These calculated values have been blurred a little, so none is exact

monoclinic HfO2 (space group P21/c), C on O's site next to interstitial Cu
functional: approximate HSE06
remark: the host may rearrange around C_O–Cu_i(+4); a level of C_O–Cu_i may be missing
pair binding energy at total charge +4: 0.04 eV